Values estimated by a neural network for materials that may not exist (not simulated directly).

ML-r2SCAN+rVV10 gives In6Te3S2 [R-3m] a universal elastic anisotropy (A_U) of 0.83.
ML-r2SCAN shifted to the HSE06 gap predicts that SrSnSiO5 [P63] has an estimated energy difference ΔE (absorption onset minus band gap) of 0.624 eV.
ML-r2SCAN+rVV10 gives NpI4F [I4/m] an atomic volume of 37.5 Å^3/atom.
ML-DFT (r2SCAN) predicts that Mg2Zr4CuN [P-3m1] has an average sound speed v_avg of 3.26 km s⁻¹.
ML-hybrid DFT (HSE06) predicts that AgCaVO4 [I-4] has a R (below E_g) of 0.084.
ML-r2SCAN shifted to the HSE06 gap gives SnB2O3F2 [P31m] an optical birefringence at 589 nm of 0.028.
ML-DFT (r2SCAN) gives YRhPtCr [F-43m] an electronic density of states N(E_F) with SO coupling of 0.627 per eV per atom.
ML-DFT (r2SCAN) gives Na2InBO4 [I-4] an estimated dE_g^dir/d ln V of -3.76 eV.
ML-DFT (r2SCAN) predicts that Sr3Lu2Mg2Cu2Cl12F8 [P-31c] has a logarithmic derivative of the magnetic moment with respect to volume of 0.04.
ML-DFT (r2SCAN) gives Hf2ThN4 [Cmcm] a VB1–VB2 splitting of 0.136 eV.
ML-DFT (r2SCAN) predicts that CsLiMgH4 [P4/nmm] has an elastic stiffness C13 of 10 GPa.
ML-DFT (r2SCAN) gives Hf3Mn8Pd [R3m] a spin polarization ratio at the Fermi level of -1 %.
ML-DFT (r2SCAN) gives Cu2SiSeS2 [Imm2] a vibrational free energy F_vib at T = 50 K of 40.1 meV atom⁻¹.
ML-r2SCAN+rVV10 predicts that bismuth oxychloride (BiOCl) [Pnma] (300 K) has a median v_g (heat carriers) of 1.74 km s⁻¹.
ML-r2SCAN+rVV10 predicts that MnInAlTe4 [I-4] has an upper limit of the phonon spectrum of 323 1/cm.
ML-DFT (r2SCAN) gives CrSbSe [Pnma] a ν of 0.225.